Learned estimates of DFT results for possibly hypothetical materials (not first-principles results)

Compound & Symmetry & Method & Result \\
\hline
BaPtO₃ & P6₃mc, #186 & ML-r²SCAN shifted to the HSE06 gap & index of refraction at 589 nm for light polarized perpendicular to the c-axis 2.12 \\
chromium nickel phosphide CrNiP$_{2}$ & Pmc2$_{1}$ & ML-r²SCAN & C33 271 GPa \\
Ba$_{2}$BTe$_{2}$H$_{4}$S$_{4}$F$_{11}$ & Pmn2$_{1}$ & ML-r²SCAN & B/G ratio 2.12 \\
Sn2Pd2Ti & P4/mbm & ML-r²SCAN & mean imaginary dielectric constant ε₂ due to interband transitions at wavelengths of 800 to 2500 nm 41.0 \\
interface of Al$_{0.3125}$Ga$_{0.6875}$Sb with AlAs$_{0.5}$Sb$_{0.5}$ (substrate: GaSb(001)) & - & ML-HSE06+SOC & predicted E$_{g}$(first layer) 0.97 eV \\
strontium bismuth fluoride Sr$_{5}$Bi$_{3}$F & I4/mcm & ML-r²SCAN+rVV10 shifted to the HSE06 gap & n$_{∞}$ 3.29 \\
Bi$_{3}$AlB$_{2}$O$_{9}$ & Cmcm & ML-r²SCAN & predicted min. direct gap 2.89 eV \\
SiMnSe6 & C2 & ML-r²SCAN & atomisation energy per atom 3.27 eV/atom \\